A fitted model's guesses for known or invented materials

orthorhombic Zr₃SiN [Cmcm]; ML-r²SCAN; bulk modulus B: 168 GPa
tetragonal Sc₂YLaO₆ [P4₂mc]; ML-r²SCAN; bulk modulus B: 166 GPa
orthorhombic Ga₃Au₂Mg [Immm]; ML-r²SCAN; bulk modulus B: 86 GPa
orthorhombic AuK₂As [Cmcm]; ML-r²SCAN; bulk modulus B: 22.8 GPa